## Fm-3m TaN(100) on Ia-3 Lu2O3(110)
ML-r2SCAN+rVV10 with HSE06 band edges results
remark: this method failed a lab check
E$_{c}$ − E$_{F}$ at the interface: 1.31 eV

## face-centered cubic Au(111) deposited on trigonal MgAl$_{2}$C$_{2}$(0001)
ML-r2SCAN+rVV10 with HSE06 band edges results
remark: this method failed a lab check
E$_{c}$ − E$_{F}$ at the interface: 2.00 eV

## Pnma Ru2Si(001) on I4/mmm Ba2HfS4(001)
ML-r2SCAN+rVV10 with HSE06 band edges results
remark: this method failed a lab check
E$_{c}$ − E$_{F}$ at the interface: -0.63 eV

## Fm-3m NiSi2(110) on Pm-3m KZnF3(100)
ML-r2SCAN+rVV10 with HSE06 band edges results
remark: this method failed a lab check
E$_{c}$ − E$_{F}$ at the interface: 3.11 eV

## cubic VH$_{2}$(111) deposited on monoclinic CaTiSiO$_{5}$(100)
ML-r2SCAN+rVV10 with HSE06 band edges results
remark: this method failed a lab check
E$_{c}$ − E$_{F}$ at the interface: 0.49 eV

## hexagonal Nb$_{2}$AlC(0001) deposited on tetragonal Bi$_{2}$O$_{2}$Te(103)
ML-r2SCAN+rVV10 with HSE06 band edges results
remark: this method failed a lab check
E$_{c}$ − E$_{F}$ at the interface: -0.43 eV

## fcc Cu(100) deposited on eulytine-type Bi$_{4}$Ge$_{3}$O$_{12}$(110), fit 2
ML-r2SCAN+rVV10 with HSE06 band edges results
remark: this method failed a lab check
E$_{c}$ − E$_{F}$ at the interface: 1.93 eV

## hexagonal Ti(10$\bar{1}$0) deposited on orthorhombic LaInO$_{3}$(110)
ML-r2SCAN+rVV10 with HSE06 band edges results
remark: this method failed a lab check
E$_{c}$ − E$_{F}$ at the interface: 0.72 eV